Calculated results with some random noise added

Formula; System; Method; Remark; Result
sapphire (Al2O3); Si on the Al sublattice adjacent to Mg on the Al sublattice; approximate HSE06; -; +1/0 level below the conduction band minimum 7.67 eV
monoclinic HfO2; C_O substitution paired with Sr on the Hf site; approximate HSE06; the host may rearrange around C_O–Sr_Hf(+1); CBM-referenced depth of ε(+2/+1) 2.7 eV